Estimated by a model fitted to DFT

surrogate r2SCAN gives the Ta interstitial with charge +1 in Al2O3 (space group C2/m) (θ-phase) a migration barrier of 0.96 eV.
ML-HSE06 gives Ba migration by the vacancy mechanism in SiC (space group F-43m) (3C, on Si's site, paired with a vacancy of Si, charge +2) a long-range migration barrier of 6.09 eV.
ML-estimated r2SCAN gives diffusing Ga interstitials [+1] in LaAlO3 (space group R-3c) (rhombohedral) a hopping barrier for long-range diffusion of 1.28 eV.
ML-predicted HSE06 predicts that migration of interstitial N in GeO2 (space group P42/mnm) (rutile, charge 0) has a migration energy of 1.49 eV.